{"formula": "bct indium(110)/hexagonal titanium monoselenide (10-10) junction", "xc": "ML-r2SCAN+rVV10", "ΔΦ (In relative to TiSe) [eV]": 0.17}